Estimated by a model fitted to DFT

Crystal & Space group & System & Theory & Remark & Result \\
\hline
zinc-blende GaP & - & Cd on Ga's site next to Cl on P's site & estimated HSE06 & shallow levels aren't counted & thermodynamic 0/-1 level above the valence band 1.95 eV \\
w-AlN & - & Mo in place of one Al atom paired with substitutional Sc on the Al sublattice & ML-estimated HSE06 & shallow levels aren't counted & ε(-1/-2) above the valence band maximum 5.47 eV \\
wurtzite GaN & - & single F atom replacing N and Ga at an interstitial site on neighbouring sites & ML-HSE06 & shallow levels aren't counted & thermodynamic +1/0 level above the valence band 3.02 eV \\
wurtzite ZnO & P63mc & nearest-neighbor pair of Sn at a Zn site and a S_O substitution & ML-estimated HSE06 & shallow levels aren't counted & ε(+1/0) above the valence band maximum 2.46 eV \\
bixbyite In2O3 & - & interstitial Cr paired with interstitial O at nearest-neighbour distance & estimated HSE06 & shallow levels aren't counted & thermodynamic charge transition level (+1/0) from the valence band 2.36 eV \\
Hf0.5Zr0.5O2 in hafnia's polar orthorhombic form, with Hf and Zr in alternate (001) planes & - & lithium in place of one zirconium atom paired with a Sr_Hf substitution & ML-HSE06 & shallow levels aren't counted & energy of the -3/-5 transition above the valence band top 2.29 eV \\
diamond cubic Si & - & single Pt atom replacing Si and one Cu atom in an interstitial position side by side & ML-predicted HSE06 & shallow levels aren't counted & 0/-1 charge-state transition energy above the VBM 0.84 eV \\
CuAu-I ordered InGaAs2 & P-4m2 & substitutional Na on the Ga site adjacent to the C-on-In substitution, an ordered alloy & ML-estimated HSE06 & shallow levels aren't counted & transition level above valence band (0/-1) 0.15 eV \\
zircon (ZrSiO4) & - & Li on Si's site next to Ta on Si's site & estimated HSE06 & shallow levels aren't counted & energy of the -2/-3 transition above the valence band top 6.26 eV \\
cubic InP & F-43m & interstitial H paired with an extra, interstitial Ni atom & surrogate HSE06 & shallow levels aren't counted & transition level above valence band (+1/-1) 1.23 eV \\
α-quartz SiO2 & - & interstitial H next to interstitial Na & surrogate HSE06 & shallow levels aren't counted & ε(+2/0) above the valence band maximum 3.68 eV \\
crystalline InGaZnO4, with Ga and Zn ordered in rows & - & Ta on In's site next to W on In's site & ML-predicted HSE06 & shallow levels aren't counted & ε(+4/+3) − E_V 2.09 eV \\
rutile GeO2 & - & V_O-Mn_i complex & ML-estimated HSE06 & shallow levels aren't counted & transition level above valence band (+4/+3) 1.11 eV \\
C & Fd-3m & complex of Mg at a C site and W replacing a C atom & ML-predicted HSE06 & shallow levels aren't counted & transition level above valence band (+2/+1) 1.07 eV \\
3C-SiC & F-43m & substitutional Ge on the Si site directly beside the Be-on-C substitution & estimated HSE06 & shallow levels aren't counted & +1/0 level, VBM-referenced 0.49 eV \\
α-Al2O3 & - & Ca on Al's site next to Sc on Al's site & ML-HSE06 & shallow levels aren't counted & ε(+1/0) − E_V 0.67 eV \\